# Values estimated by a neural network for materials that may not exist (not calculations)

[ML-r2SCAN+U shifted to the HSE06 gap] V₅Cu₂HgP₆O₂₆ (P1̄): birefringence Δn at 589 nm = 0.44